Ta9Zn2GeB2 [P4/mmm] / ML-r2SCAN / maximum plasma energy ħω_p 3.57 eV